Calculated results with some random noise added

{"compound": "baddeleyite-type hafnia", "system": "barium at the hafnium position adjacent to calcium at the hafnium position", "method": "approximate HSE", "remark": "the host may rearrange around Ba_Hf–Ca_Hf(-2)", "(2-/4-) transition level above the valence band [eV]": 2.19}
{"compound": "α-aluminum oxide", "system": "magnesium at the aluminum position adjacent to an aluminum vacancy", "method": "approximate HSE", "remark": "Mg_Al–v_Al(+1) can rearrange into a lower defect; the host may rearrange around Mg_Al–v_Al(+1); Mg_Al–v_Al(0) can rearrange into a lower defect; Mg_Al–v_Al can rearrange into a lower defect", "(+/0) donor level above the valence band [eV]": 1.46}
{"compound": "diamond cubic silicon", "space_group": "Fd3̄m, No. 227", "system": "substitutional arsenic impurity adjacent to a substitutional arsenic impurity", "method": "approximate HSE", "(+/0) donor level above the valence band [eV]": 0.81}
{"compound": "zircon-type hafnium silicate", "system": "nitrogen at the oxygen position adjacent to titanium at the hafnium position", "method": "approximate HSE", "(3+/2+) triple donor level above the valence band [eV]": 1.01}
{"compound": "wurtzite aluminum nitride", "system": "boron at the aluminum position adjacent to lithium at the aluminum position", "method": "approximate HSE", "remark": "the host may rearrange around B_Al–Li_Al(+1)", "(+/0) donor level above the valence band [eV]": 0.57}
{"compound": "monoclinic HfZrO₄ (HZO)", "space_group": "Pc, No. 7", "system": "oxygen vacancy adjacent to a zirconium vacancy, alloy with ordered site occupancy", "method": "approximate HSE", "remark": "the host may rearrange around v_O–v_Zr(+1); the host may rearrange around v_O–v_Zr(0)", "(+/0) donor level above the valence band [eV]": 1.51}
{"compound": "4H-silicon carbide", "system": "magnesium at the silicon position adjacent to phosphorus at the carbon position", "method": "approximate HSE", "(0/-) acceptor level above the valence band [eV]": 0.7}
{"compound": "bixbyite indium(III) oxide", "space_group": "Ia3̄, No. 206", "system": "titanium at the indium position adjacent to zinc at the indium position", "method": "approximate HSE", "(+/0) donor level above the valence band [eV]": 0.65}
{"compound": "rutile (titanium dioxide)", "system": "fluorine at the oxygen position adjacent to an oxygen vacancy", "method": "approximate HSE", "remark": "sensitive to the host's soft mode", "(+/0) donor level above the valence band [eV]": 3.38}